A fitted model's guesses for materials that may not exist:

Calculations on a neutral iron-site vacancy in cubic Fe3Al (space group Fm-3m, no. 225) (Fe-rich limit) with ML-r2SCAN meta-GGA yield a formation energy of 0.8 eV. With ML-r2SCAN meta-GGA, we obtain for a neutral S vacancy in Sc2SiS (space group R-3m) (S-rich) a formation energy of 4.9 eV.